Machine-learning estimates, not calculations

With estimated HSE06, we obtain for Be on Hf's site next to W on Hf's site in HfO2 (Pca21) (remark: shallow levels aren't counted) a (0/+) CTL above the VBM of 1.08 eV. With ML-estimated r2SCAN, we obtain for C-vacancy-assisted migration of C-site Mn in SiC (P6₃mc, No. 186) (4H, q = -3) a migration barrier of 4.27 eV. With ML-HSE06, we obtain for F on O's site next to Zr on Al's site in theta-Al2O3 (C2/m) (remark: shallow levels aren't counted) a (−/0) CTL above the VBM of 5.89 eV.